Estimated by a model fitted to DFT

NdB6(111)/LaB6(111) stack by surrogate r2SCAN+rVV10 -> work of separation (WoS) 2.98 J/m^2